Output of a DFT surrogate for materials that may not exist (not first-principles results)

Within ML-DFT (r2SCAN), the TlBi(SO4)2 (21-31) surface (R-3, No. 148) is found to have a valence band maximum below the vacuum level of 7.24 eV. Within ML-DFT (r2SCAN), the Y2BiInS6 (111) surface (Ibca, No. 73) is found to have a valence band maximum below the vacuum level of 5.98 eV. the Rb3Bi (111) surface (Fm-3m, No. 225) was studied in ML-DFT (r2SCAN), where its valence band maximum below the vacuum level equals 1.92 eV. the CsSe4 (001) surface (P21/c, No. 14) was studied in ML-DFT (r2SCAN), where its valence band maximum below the vacuum level equals 4.17 eV. Within ML-DFT (r2SCAN), the Pd2Si2O7 (010) surface (C2/m, No. 12) is found to have a valence band maximum below the vacuum level of 6.71 eV. the SrZr2O5 (001) surface (C2/m, No. 12) was studied in ML-DFT (r2SCAN), where its valence band maximum below the vacuum level equals 4.93 eV. the AlMo4P8S18 (11-20) surface (R3c, No. 161) was studied in ML-DFT (r2SCAN), where its valence band maximum below the vacuum level equals 5.46 eV. Within ML-r2SCAN+rVV10, the barium sulfide (110) surface (F-43m, No. 216) is found to have a valence band maximum below the vacuum level of 4.39 eV. Within ML-DFT (r2SCAN), the BaSc2MnInS6 (001) surface (P1, No. 1) is found to have a valence band maximum below the vacuum level of 4.56 eV. the ZnAl2Ga2As4Te (010) surface (Cm, No. 8) was studied in ML-r2SCAN+rVV10, where its valence band maximum below the vacuum level equals 5.34 eV. the Al2GeSbS6 (101) surface (Fmm2, No. 42) was studied in ML-r2SCAN+D4, where its valence band maximum below the vacuum level equals 5.66 eV. the InAl2PoTe2 (100) surface (Pnma, No. 62) was studied in ML-r2SCAN+rVV10, where its valence band maximum below the vacuum level equals 4.96 eV. Within ML-r2SCAN+rVV10, the (110) surface of BiMgGaSe4 (P4/nnc) is found to have a valence band maximum below the vacuum level of 5.42 eV. the ScMoO3 (121) surface (Pnma, No. 62) was studied in ML-r2SCAN+U, where its valence band maximum below the vacuum level equals 4.79 eV. the indium oxide (001) surface (Imm2, No. 44) was studied in ML-DFT (r2SCAN), where its valence band maximum below the vacuum level equals 7.04 eV. Within ML-r2SCAN+rVV10, the (0001) surface of NaCu3S2 (R-3m) is found to have a valence band maximum below the vacuum level of 3.42 eV. Within ML-DFT (r2SCAN), the GaSiO2N (010) surface (C2/m, No. 12) is found to have a valence band maximum below the vacuum level of 6.68 eV. The (010) surface of Ag2Cd2YP3O12 (Cc) was studied in ML-DFT (r2SCAN), where its valence band maximum below the vacuum level equals 6.08 eV. the LiYIrO4 (11-3) surface (P21/c, No. 14) was studied in ML-DFT (r2SCAN), where its valence band maximum below the vacuum level equals 4.49 eV. Within ML-r2SCAN+rVV10, the strontium sulfate (211) surface (P4/nmm, No. 129) is found to have a valence band maximum below the vacuum level of 7.13 eV. Within ML-DFT (r2SCAN), the (001) surface of Li2Be17Te18 (P-421m) is found to have a valence band maximum below the vacuum level of 3.79 eV. Within ML-DFT (r2SCAN), the (101) surface of SnTiO4 (I41/a) is found to have a valence band maximum below the vacuum level of 7.41 eV. Within ML-r2SCAN+rVV10, the C4H6S4 (001) surface (P21/c, No. 14) is found to have a valence band maximum below the vacuum level of 4.98 eV. Within ML-DFT (r2SCAN), the CuHgGePS2 (110) surface (C2221, No. 20) is found to have a valence band maximum below the vacuum level of 5.26 eV.